Surrogate-model predictions for materials that may not exist (not calculations):

With ML-r2SCAN meta-GGA, we obtain for Na2TiV3Zn2O12 [No. 19] a maximum IR mode intensity of 2458 km/mol.

With ML-r2SCAN meta-GGA, we obtain for Ca3Al2P4 [C2/c] a maximum IR mode intensity of 989 km/mol.

With ML-r2SCAN and HSE06, we obtain for Yb(SeO3)Cl [No. 62] a maximum IR mode intensity of 980 km/mol.

Calculations on MgAs2N4 [No. 148] with ML-r2SCAN meta-GGA yield a maximum IR mode intensity of 1967 km/mol.

With ML-r2SCAN+rVV10 and r2SCAN, we obtain for BaPbO2F4 [No. 176] a maximum IR mode intensity of 599 km/mol.

With ML-r2SCAN meta-GGA, we obtain for Ba4Li4Sb3PO16 [No. 2] a maximum IR mode intensity of 1691 km/mol.

Calculations on Ag6GeWSe8 [No. 186] with ML-r2SCAN meta-GGA yield a maximum IR mode intensity of 367 km/mol.

With ML-r2SCAN+rVV10 and HSE06, we obtain for AgSnF6 [P-1] a maximum IR mode intensity of 542 km/mol.